B2H3NiN4 (space group P21/c) | ML-r2SCAN+rVV10 | effective mass of electrons: 4 mₑ
ordered Ba0.75Sr0.25GeS3 (space group Pm-3m, cubic), Sr-site Nd (Nd(Sr)) | ML-r2SCAN with HSE06 band edges (remark: further charges may be stable; 4f levels left out) | trap level Et − Ev (+/0): 2.2 eV
PtAl2 contact on 6H-SiC(0001) | ML-r2SCAN with HSE06 band edges (remark: this method failed a lab check) | n-type barrier height: 1.4 eV
Pd2Se3 (space group C2/m, monoclinic), neutral vacant Se site (Vac(Se)), Se-rich growth conditions | ML-r2SCAN | E_f: 1.1 eV
TaCl2F2 (space group Immm, orthorhombic) | ML-G0W0 with spin-orbit coupling | estimated bandgap energy: 4.1 eV
K3Gd2At9 (space group F222) | ML-r2SCAN+U+rVV10 | shear modulus G: 5 GPa
BaSr2AsCl3 (space group Pnma, orthorhombic) | ML-r2SCAN | shear modulus G: 15 GPa
Ca4Nb2O9 (space group P-3c1, trigonal), O self-interstitial (O(i)) | ML-HSE06 (remark: further charges may be stable) | trap level Et − Ev (+/0): 1.0 eV
P63/mmc Zr(0001) on Pnma SnSe(100) | ML-r2SCAN+rVV10 (remark: this method failed a lab check) | work of separation: 2.4 J/m²
ordered CdGe0.5Si0.5As2 (space group I-4, tetragonal), neutral vacant As site (Vac(As)), As-rich growth conditions | ML-r2SCAN | E_f: 2.3 eV
Li4TiInFe2O8 (space group P21/m, monoclinic) | ML-r2SCAN+U | effective mass of a hole (m*h): 11 mₑ
a-PbO–ZrO2 (59 mol% PbO, 41 mol% ZrO2) | ML-r2SCAN+rVV10 (remark: a learned potential made the glass) | ρ: 7.0 g/cc